ML estimates (not first-principles results):

Compound & Symmetry & Case & Method & Remark & Result \\
\hline
Ti3Ir & Pm-3n & - & ML-r2SCAN+rVV10 & - & bulk modulus 176 GPa \\
glassy zinc indium gallium titanium oxide (Zn$_{0.53}$In$_{0.21}$Ga$_{0.17}$Ti$_{0.09}$O$_{1.28}$) & - & - & ML-r2SCAN+rVV10 & a learned potential made the glass & density 5.69 g/cm³ \\
Re(0001)/WSe$_2$ monolayer contact & - & - & ML-r2SCAN+rVV10 with HSE06 band edges & this method failed a lab check & electron barrier 0.68 eV \\
SeSrZn$_4$ & Immm & pair of Se_Sr and Sr_Se antisite defects, charge: 0 & ML-r2SCAN & - & energy to exchange two nearby atoms 3.38 eV \\
C$_6$H$_8$O$_6$U & P$\bar{1}$ & vanadium dopant on a U site & ML-DD-RSH-CAM & further charges may be stable & transition level above valence band (+1/0) 2.03 eV \\
MgZn$_{15}$Ge$_{16}$As$_8$P$_{24}$ & P1 & - & ML-r2SCAN & - & electronic permittivity by r2SCAN 10.9 \\
silicon disulfide & Fdd2 & P dopant on a Si site & ML-r2SCAN+rVV10 with HSE06 band edges & further charges may be stable & transition level above valence band (+1/0) 2.42 eV \\
Ga$_{0.5625}$Al$_{0.4375}$As/CdTe$_{0.0625}$S$_{0.9375}$ interface, strained to GaAs (001) & - & - & ML-HSE06 with spin–orbit coupling & this method failed a lab check & hole barrier from the first layer into the second 0.82 eV \\
AuPSe$_4$ & P$\bar{1}$ & - & ML-r2SCAN+rVV10 & - & mean electron mass 0.95 m_e \\
Ta$_2$V$_4$O$_{15}$ & P4/n & Ta vacancy & ML-r2SCAN with HSE06 band edges & further charges may be stable & transition level above valence band (0/-1) 1.41 eV \\
Ga$_{0.5625}$In$_{0.4375}$As/In$_{0.5}$Al$_{0.5}$As$_{0.125}$P$_{0.875}$ interface, strained to InP (001) & - & - & ML-HSE06 with spin–orbit coupling & this method failed a lab check & hole barrier from the first layer into the second 0.51 eV \\
BaYCuSeS2 & R3m & - & ML-r2SCAN & - & electronic permittivity 6.42 \\
MgTiO$_3$(10$\bar{1}$4) covered by Sr(001) & - & - & ML-r2SCAN+rVV10 with HSE06 band edges & - & electron barrier 0.55 eV \\
Cs6PtGa4S10 & P-1 & Ga on S's site & ML-r2SCAN with HSE06 band edges & further charges may be stable & transition level above valence band (0/-1) 2.00 eV \\
a-HfO$_2$/TcZr interface & - & - & ML-r2SCAN & a learned potential made the glass & unrelaxed work of separation 3.34 J/m² \\
PdTe$_2$/MoSSe monolayer (Se side down) contact & - & - & ML-r2SCAN+rVV10 & - & unrelaxed work of separation 0.30 J/m² \\
In$_2$PoS$_2$ & I4$_1$md & - & ML-r2SCAN+rVV10 & - & energy of formation -0.57 eV/atom \\
glassy Nb-Zr-O (cation ratio Nb:Zr = 79:21) & - & - & ML-r2SCAN with HSE06's shift & a learned potential made the glass; this method failed a lab check & estimated Tauc gap 4.21 eV \\
Y3Ge2As4 & P21/c & - & ML-r2SCAN+rVV10 & - & shear modulus 48.8 GPa \\
Ba$_2$Ca$_3$Ti$_5$O$_{15}$ & P6$_3$/mmc & (10$\bar{1}$3) surface, from the bulk band edges & ML-HSE06 & - & ionization energy 6.33 eV \\
bismuth niobate & P2$_1$/c & - & ML-HSE06 & - & estimated band gap 3.68 eV \\
Ta$_6$Nb$_8$V$_2$ZnSn & P4/mmm & - & ML-r2SCAN & - & bulk modulus 170 GPa \\
two-layer CrNiTe$_5$ & - & - & ML-r2SCAN+rVV10 & this method failed a lab check & work of separation 0.450 J/m² \\
CdIrF$_6$ & P321 & - & ML-r2SCAN and HSE06 & - & electronic permittivity 2.53 \\